formula & space group & system & theory & remark & result \\
\hline
Sr$_8$Ce$_6$Ni$_3$Pt$_8$ & #127 & - & ML-DFT-r2SCAN & - & K$_0$ 53 GPa \\
CdS (10$\bar{1}$0) with a PtSn overlayer & - & - & ML-DFT-r2SCAN & - & energy per unit interface area 0.93 J/m^2 \\
HfCr$_2$C$_2$ & #12 & - & ML-DFT-PBEsol & - & estimated electronic band gap 0.00 eV \\
strontium magnesium disilicate & #113 & - & ML-DFT-r2SCAN & - & direction-averaged phonon thermal conductivity of the isotopically pure crystal at 300 K from the Boltzmann transport equation with r2SCAN 2.85 W/mK \\
Zn$_{0.9375}$Mg$_{0.0625}$S$_{0.9375}$Te$_{0.0625}$/AlAs$_{1-x}$P$_x$ (x = 0.8125) heterostructure, coherently strained to (110)-oriented Ge & - & - & ML-HSE06 with spin–orbit coupling & this method failed a lab check & valence band step from AlAs$_{0.1875}$P$_{0.8125}$ to Zn$_{0.9375}$Mg$_{0.0625}$S$_{0.9375}$Te$_{0.0625}$ -0.47 eV \\
In0.5Ga0.5As0.25P0.75/AlAs on MgS0.1875Se0.8125(001) & - & - & ML-HSE06 with spin–orbit coupling & this method failed a lab check & valence band step from AlAs to In$_{0.5}$Ga$_{0.5}$As$_{0.25}$P$_{0.75}$ 0.22 eV \\
Hg$_{0.25}$Mg$_{0.75}$Se$_{0.75}$Te$_{0.25}$/In$_{0.9375}$Ga$_{0.0625}$P$_{0.3125}$Sb$_{0.6875}$ heterostructure, coherently strained to (001)-oriented GaSb & - & - & ML-HSE06 with spin–orbit coupling & this method failed a lab check & valence band step from In$_{0.9375}$Ga$_{0.0625}$P$_{0.3125}$Sb$_{0.6875}$ to Hg$_{0.25}$Mg$_{0.75}$Se$_{0.75}$Te$_{0.25}$ -1.36 eV \\
Ta$_2$Si (101)/B$_6$O (01$\bar{1}$2) Schottky contact & - & - & ML-r²SCAN+rVV10 with HSE06 band edges & this method failed a lab check & electron injection barrier 0.98 eV \\
ML HfS$_2$ supported on VN (100) & - & - & ML-r²SCAN+rVV10 & - & work of adhesion W$_{adh}$ for rigid separation 0.75 J/m^2 \\
AsS$_3$ & #14 & F$_\text{S}$ center & ML-r²SCAN+rVV10 with HSE06 band edges & further charges may be stable & (1+/0) thermodynamic transition level above the valence band edge 0.93 eV \\
R3̄m RbLaS₂(101̄4) on top of P2₁2₁2₁ BaSiO₃(001) & - & - & ML-r²SCAN+rVV10 & this method failed a lab check & interfacial work of separation 0.61 J/m^2 \\
Li$_7$NbO$_6$ & #13 & - & ML-DFT-HSE06 & - & E$_f$ -2.25 eV per atom \\
Cu & Fm-3m & dilute Ta solute & ML-DFT-r2SCAN & - & solution energy referenced to the solute's elemental chemical potential 1.39 eV \\
K$_2$HgTl & #123 & (1 1 1) slab & ML-r²SCAN+rVV10 & - & surface formation energy 0.34 J/m^2 \\
ZnSb$_2$Te$_4$ & #166 & (0001) slab & ML-RPBE & - & DFT (RPBE) adsorption energy for C* 4.80 eV \\
Hf$_{23.6}$La$_{17.1}$O$_{32}$N$_{27.3}$ glass & - & - & ML-r²SCAN+rVV10 & a learned potential made the glass & Young's modulus (Y) 109 GPa \\
Ge (110) with a Co$_2$Si overlayer & - & - & ML-r²SCAN with HSE06 band edges & this method failed a lab check & electron injection barrier 0.50 eV \\
amorphous Hf42La31Zr27 oxynitride with 38% N & - & - & ML-r²SCAN+rVV10 & a learned potential made the glass & mass density 7.44 g/cm³ \\
CaMgFe$_4$ & #216 & (1 1 0) slab & ML-DFT-r2SCAN & - & workfunction 3.33 eV \\
Tl$_3$Sb$_6$Te$_{13}$CS$_2$ & #1 & - & ML-DFT-r2SCAN & - & estimated electronic band gap 0.05 eV \\
ZnMn2TeCl4 & P-4 & - & ML-r²SCAN+U & - & E$_f$ -1.25 eV per atom \\
YSbV$_2$O$_8$ & #119 & - & ML-DFT-r2SCAN & - & ε$_s$ 24.4 \\
K$_3$Sc$_3$HfS$_8$ & #166 & (01$\bar{1}$2) slab & ML-DFT-r2SCAN & - & VBM depth below vacuum 5.17 eV \\
α-Ga$_2$O$_3$ (0001) with a MoRh$_3$ overlayer & - & - & ML-DFT-r2SCAN & - & energy per unit interface area 2.15 J/m^2 \\